According to ML-r2SCAN+rVV10, triclinic NaCa2AsN14 [P-1] has an E_f of -0.22 eV/atom.
At the ML-r2SCAN+rVV10 with HSE06 band edges level, the CuPd(110)/LaScO3(100) (orthorhombic perovskite structure) interface shows a Schottky barrier height for electrons of 2.86 eV.
According to ML-r2SCAN with HSE06 band edges, ScNi on ZnTe(110) (remark: this method failed a lab check) has a Schottky barrier height for electrons of 0.72 eV.
According to ML-r2SCAN+rVV10, tetragonal AgCuHgSnTe4 (001) [I-4] has a work function φ of 4.76 eV.
At the ML-TASK level, orthorhombic cerium zirconium nitride Ce2ZrN4 [Cmcm] shows a predicted E_gap of 0.88 eV.
At the ML-r2SCAN+rVV10 level, CrAgAs2S6 (2L) (remark: this method failed a lab check) shows a work of separation of 0.281 J m-2.
According to ML-r2SCAN+rVV10 with HSE06 band edges, the Cr(110)/Ca-terminated CaZrO3(010) (orthorhombic perovskite structure) interface has a Schottky barrier height for electrons of 1.34 eV.
According to ML-r2SCAN+rVV10 with HSE06 band edges, t-HfO2(001) grown on rhombohedral Rb2O(10-14) has a VBO (HfO2 − Rb2O) of -3.54 eV.
According to ML-r2SCAN+rVV10 with HSE06 band edges, TiAl(101) on KBr(110) (rock salt structure) has a Schottky barrier height for electrons of 1.38 eV.
At the ML-r2SCAN+U level, trigonal nickel molybdenum oxide Ni2MoO6 [P-31m] shows a shear modulus G of 114 GPa.
According to ML-r2SCAN with HSE06 band edges, VPd3 on 3C-SiC(110) (remark: this method failed a lab check) has a Schottky barrier height for electrons of 0.63 eV.
According to ML-DFT-r2SCAN, tetragonal Sr-Ni-Ga-Sn compound Sr2Ni3GaSn4 [P-4m2] has an E_f of -0.43 eV/atom.